Estimates, from a fitted model

# ML-estimated elastic stiffness constant C11 [GPa]; ML-estimated Debye temperature [kelvin]; ML-estimated formation enthalpy [eV per atom]; ML-estimated volume per atom [Å³]; ML-estimated total thermal conductivity [W/(m K)]
F2 | 6.3 157 -0.22 15.2 2.33
CsKS2F10 | 16 165 -2.2 17.3 0.81
NbVW | 330 324 -0.04 16.0 50.0
La1.9ZnPb0.1O4 | 180 364 -3.1 15.5 2.25
MgP | 110 462 -0.68 19.7 3.64
TiB1.92Pt0.05 | 629 1092 -1.1 8.6 84
Bi0.25Pb0.75 [P6_3/mmc, hexagonal] | 53 98.7 -0.05 30 11.9
TlBSe2 | 46 156 -0.31 23 0.92
MoSV | 260 397 -0.70 14.5 9.1
Fe(IO4)2 | 100 308 -0.54 14.2 2.97
LuGa2Ni2Rh | 240 335 -0.66 14.9 23.6
CaMg(GeO3)2 | 200 519 -2.6 11.7 5.4
HoMn2B2N | 340 520 -0.8 10.8 8.5
AlMo4 | 390 467 -0.13 15.3 33.3
NbPtRu [Im-3m, cubic] | 420 374 -0.49 15.2 25.2
Rb2AgBiCl6 | 43 164 -1.5 30 0.433